| compound | space group | system | functional | result |
|---|---|---|---|---|
| intermetallic Sr8AgBi5 | I-4 | - | ML-r²SCAN shifted to the HSE06 gap with spin–orbit coupling | refractive index at long wavelengths 3.56 |
| barium palladium arsenide (BaPd2As2) | I4/mmm | - | ML-r2SCAN | interband ε2 (0.5 eV) 21.8 |
| thallium chromium fluoride (TlCrF4) | Im-3m | at T = 300 K | ML-r²SCAN+U | frequency below which heat is carried (90%) 390 cm-1 |
| As (arsenic) | Im-3m | - | ML-r²SCAN+rVV10 | net moment 0.000 μB/atom |
| CdSb2F8 | P4/mcc | at T = 300 K | ML-r2SCAN | median free path (heat carriers) 5.6 nm |
| KBaCuP4AuS14 | P21/c | - | ML-r²SCAN shifted to the HSE06 gap with spin–orbit coupling | predicted onset above band gap 0.052 eV |
| intermetallic Sr2Rh2Sn3 | C2/m | - | ML-r2SCAN | density 7.15 g/cm³ |
| Li2NbOF5 | C2 | - | ML-r2SCAN | distance to the next conduction band 0.04 eV |